{"formula": "InGa2Te3", "sg": "C2/m, No. 12", "case": "In vacancy", "xc": "ML-DD-RSH-CAM", "remark": "further charges may be stable", "acceptor ionization energy (−/0) [eV]": 0.2}
{"formula": "Mg6SeS5", "sg": "C2/m, No. 12", "case": "Co at the Mg position", "xc": "ML-r2SCAN with HSE06 band edges", "remark": "further charges may be stable", "acceptor ionization energy (−/0) [eV]": 2.7}
{"formula": "ordered W0.75Mo0.25Se2", "sg": "P-6m2, No. 187", "case": "Se vacancy", "xc": "ML-r2SCAN+rVV10 with HSE06 band edges", "remark": "further charges may be stable", "acceptor ionization energy (−/0) [eV]": 0.9}
{"formula": "ZrNbWN5", "sg": "P21/c", "case": "interstitial N", "xc": "ML-DD-RSH-CAM", "remark": "further charges may be stable", "acceptor ionization energy (−/0) [eV]": 1.8}
{"formula": "ordered AgAlTe1.5S0.5", "sg": "C2, No. 5", "case": "N at the Te position", "xc": "ML-HSE06", "remark": "further charges may be stable", "acceptor ionization energy (−/0) [eV]": 0.1}
{"formula": "KDyS2", "sg": "R-3m, No. 166", "case": "P at the S position", "xc": "ML-r2SCAN+rVV10 with HSE06 band edges", "remark": "further charges may be stable; 4f levels left out", "acceptor ionization energy (−/0) [eV]": 1.3}
{"formula": "ScRhF6", "sg": "R-3", "case": "Mg on Sc's site", "xc": "ML-r2SCAN with HSE06 band edges", "remark": "further charges may be stable", "acceptor ionization energy (−/0) [eV]": 1.7}
{"formula": "SrWON2", "sg": "P1, No. 1", "case": "Sr-on-W antisite defect", "xc": "ML-r2SCAN with HSE06 band edges", "remark": "further charges may be stable", "acceptor ionization energy (−/0) [eV]": 0.5}